Estimated by a model fitted to DFT

When the tetragonal TaNi2(112)/hexagonal TaSi2(10-10) interface is calculated with estimated r2SCAN+rVV10, the work of separation is 4.58 J/m².
When the GaSe(0001) (P-6m2)/rhombohedral RbTmO2(10-11) interface is calculated with estimated r2SCAN+rVV10, the work of separation is 0.26 J/m².
We ran estimated r2SCAN+rVV10 on the trigonal SnSe2(0001)/tetragonal CaWO4(101) interface and found that its work of separation is 0.33 J/m².
We ran estimated r2SCAN+rVV10 on the orthorhombic NiB(111)/orthorhombic YSi(010) interface and found that its work of separation is 2.8 J/m².
When the cubic LaRu2(110)/rhombohedral BaTiO3(11-20) interface is calculated with estimated r2SCAN+rVV10 (remark: this method failed a lab check: work of separation), the work of separation is 1.93 J/m².
We ran estimated r2SCAN+rVV10 on the orthorhombic LaLuO3(001)/cubic Ag3PO4(110) interface and found that its work of separation is 1.52 J/m².
When the cubic ZnS(111)B/cubic GaP(111)B interface is calculated with estimated r2SCAN+rVV10, the work of separation is 1.26 J/m².
We ran estimated r2SCAN+rVV10 on the cubic TmTl(111)/orthorhombic MoO3(100) interface (remark: this method failed a lab check: work of separation) and found that its work of separation is 3.31 J/m².
We ran estimated r2SCAN+rVV10 on the cubic Ar(110)/hexagonal InN(11-20) interface and found that its work of separation is 0.15 J/m².
When the hexagonal Ta5N6(0001)/cubic YZn(110) interface is calculated with estimated r2SCAN+rVV10, the work of separation is 2.44 J/m².
We ran estimated r2SCAN+rVV10 on the cubic YB12(111)/hexagonal SrAgP(0001) interface (remark: this method failed a lab check: work of separation) and found that its work of separation is 1.32 J/m².
When the hexagonal AuSn(10-11)/tetragonal CaO2(001) interface is calculated with estimated r2SCAN+rVV10 (remark: this method failed a lab check: work of separation), the work of separation is 1.23 J/m².